Properties predicted by machine learning for materials that may not exist:

ML-HSE06 with spin–orbit coupling predicts that In0.25Ga0.75As/In0.125Al0.125Ga0.75As0.9375Sb0.0625 on GaAs(001) (remark: this method failed a lab check) has a conduction band lineup (In₀.₁₂₅Al₀.₁₂₅Ga₀.₇₅As₀.₉₃₇₅Sb₀.₀₆₂₅ measured from In₀.₂₅Ga₀.₇₅As) of 0.2 eV.
ML-HSE06 with spin–orbit coupling predicts that the junction between In₀.₅Al₀.₀₆₂₅Ga₀.₄₃₇₅As and In₀.₂₅Al₀.₇₅As₀.₈₇₅Sb₀.₁₂₅ on a (110) GaAs substrate (remark: this method failed a lab check) has a conduction band lineup (In₀.₂₅Al₀.₇₅As₀.₈₇₅Sb₀.₁₂₅ measured from In₀.₅Al₀.₀₆₂₅Ga₀.₄₃₇₅As) of 0.3 eV.
ML-HSE06 with spin–orbit coupling gives the junction between Zn₀.₉₃₇₅Cd₀.₀₆₂₅S₀.₃₇₅Se₀.₆₂₅ and In₀.₅₆₂₅Al₀.₁₂₅Ga₀.₃₁₂₅As on a (001) InAs₀.₆₈₇₅P₀.₃₁₂₅ substrate (remark: this method failed a lab check) a conduction band lineup (In₀.₅₆₂₅Al₀.₁₂₅Ga₀.₃₁₂₅As measured from Zn₀.₉₃₇₅Cd₀.₀₆₂₅S₀.₃₇₅Se₀.₆₂₅) of -0.4 eV.
ML-HSE06 with spin–orbit coupling gives the junction between indium phosphide and In₀.₂₅Ga₀.₇₅Sb on a (001) GaSb substrate (remark: this method failed a lab check) a conduction band lineup (In₀.₂₅Ga₀.₇₅Sb measured from InP) of 0.3 eV.